Neural-network predictions:

Compound, Symmetry, Theory, Size of the spin polarisation at Fermi level [%]
Mg₃CoAl₃, C2/m, ML-r²SCAN, 1.0
BaV6O11, P63/mmc, ML-r²SCAN, 100.0
Os₂ZnB₆, P6₃/mmc, ML-r²SCAN, 3.4
ScNi₂Si₅, I4/mmm, ML-r²SCAN, 2.0
Ba₆IrO₂, C2/c, ML-r²SCAN, 11.8
La₂FeSb₃, Pnma, ML-r²SCAN+rVV10, 0.6
YIr₉Si₄, Cccm, ML-r²SCAN, 2.8
Mg5MnIn8Pt12, Cmmm, ML-r²SCAN, 0.6
Li₂CuC₂, Ibam, ML-GGA-PBEsol, 4.8
HfMn₂B₄, Immm, ML-r²SCAN, 15.5
RuFeO₅, Pmmm, ML-r²SCAN+rVV10, 1.1
CeV3Tl2, P6/mmm, ML-r²SCAN, 0.8